# A fitted model's guesses for real and hypothetical materials (not simulated directly)

We ran ML-r2SCAN on ruthenium diphosphide (RuP₂) (Pnnm, no. 58) (at 300 K) and found that its lattice thermal diffusivity αL is 18.2 mm²/s.
We ran ML-r2SCAN+rVV10 on Bi₄Te₃SeS₂ (R3m, no. 160) (at 300 K) and found that its lattice thermal diffusivity αL is 1.14 mm²/s.
We ran ML-r2SCAN+rVV10 on La₂GeSe₄ (R3m, no. 160) (at 300 K) and found that its lattice thermal diffusivity αL is 0.73 mm²/s.
We ran ML-r2SCAN on SrPb3S4 (Pm) (at 300 K) and found that its lattice thermal diffusivity αL is 0.80 mm²/s.
When LiTa2AgO2F8 (P21/c) (at 300 K) is calculated with ML-r2SCAN, the lattice thermal diffusivity αL is 0.41 mm²/s.
When AgPS₃ (R3̄, no. 148) (at 300 K) is calculated with ML-r2SCAN+rVV10, the lattice thermal diffusivity αL is 0.53 mm²/s.
When RaGeO3 (P-1) (at 300 K) is calculated with ML-r2SCAN, the lattice thermal diffusivity αL is 0.63 mm²/s.
We ran ML-r2SCAN on Mg₃ZnGe₆Mo₂O₂₄ (P31m, no. 157) (at 300 K) and found that its lattice thermal diffusivity αL is 1.61 mm²/s.
We ran ML-r2SCAN+rVV10 on CsRbMgTeAs (Cmcm, no. 63) (at 300 K) and found that its lattice thermal diffusivity αL is 0.73 mm²/s.
We ran ML-r2SCAN on K₂Zn₃S₄ (Ibam, no. 72) (at 300 K) and found that its lattice thermal diffusivity αL is 0.66 mm²/s.
When La₂SnO₂Te₃ (Pnma, no. 62) (at 300 K) is calculated with ML-r2SCAN, the lattice thermal diffusivity αL is 0.85 mm²/s.
When tungsten dinitride (WN₂) (P6₃/mmc, no. 194) (at 300 K) is calculated with ML-r2SCAN, the lattice thermal diffusivity αL is 72 mm²/s.
We ran ML-r2SCAN+U on BaSr₃FeSbO₈ (P1̄, no. 2) (at 300 K) and found that its lattice thermal diffusivity αL is 0.82 mm²/s.
We ran ML-r2SCAN on K₂Ti(IO₃)₆ (R3̄, no. 148) (at 300 K) and found that its lattice thermal diffusivity αL is 0.62 mm²/s.
When CuHf₂O₅ (C2/c, no. 15) (at 300 K) is calculated with ML-r2SCAN, the lattice thermal diffusivity αL is 1.67 mm²/s.
We ran ML-r2SCAN on CaZnF₄ (I4₁/a, no. 88) (at 300 K) and found that its lattice thermal diffusivity αL is 0.75 mm²/s.